Neural-network predictions for materials that may not exist (not simulated directly):

- amorphous BeZrO3 on monolayer WSe2: ML-r2SCAN with hybrid band edges (remark: a learned potential made the glass; this method failed a lab check) conduction band offset (BeZrO₃ relative to WSe₂) 1.67 eV
- ErNi₆S₁₂ (space group I4₁/amd, tetragonal): ML-r2SCAN meta-GGA (remark: 4f levels left out) estimated energy band gap 0.00 eV